Estimates, from a fitted model

# ML-estimated θ_D [K]; ML-estimated volume per atom [Å³]; ML-estimated hardness [GPa]; ML-estimated thermal conductivity [W/mK]
Fe2.92Ge0.32Te2As0.7, 210, 19.20, 3.56, 2.9
Zn8Cl5, 220, 22.3, 1.17, 1.4
CoRuSe3, 290, 17.01, 4.93, 3.0
Bi4Pd4Te3, 170, 24.0, 2.85, 15
HfSc4Al3, 370, 20.5, 3.60, 17
HfCu3.6Ag1.4, 290, 14.29, 5.1, 19
SrH6C2SO6, 330, 10.32, 1.33, 1.3
CaGe3Pt, 260, 19.63, 3.85, 22
CsCOAs, 140, 27.1, 1.93, 1.3
Ti3Pd, 350, 16.19, 5.6, 13
CsGa, 130, 40.4, 0.97, 1.2
Ni0.9Sb0.1, 380, 11.68, 3.52, 37
AsRuSm, 290, 19.39, 6.3, 7.3
Ge2Mg, 300, 21.4, 3.13, 11
Sr0.04Ca1.96Os2O7, 480, 12.12, 10.3, 4.0
CoSb5Ti2, 300, 20.9, 4.98, 5.8
Hf0.3Zr0.7N, 510, 11.88, 18.8, 64
SiAg8Se6, 150, 21.9, 0.99, 0.25
Ba0.62Sr0.38Ge3, 250, 24.6, 2.51, 4.7
Ga3I11Pb, 110, 41.5, 0.78, 0.51
LuNaO8W2, 320, 12.21, 4.77, 2.8
Sb12YZn4, 230, 27.2, 3.07, 2.9
SrRh, 200, 25.7, 2.06, 31
CuIr2Te3.77S0.23, 160, 22.8, 2.97, 3.0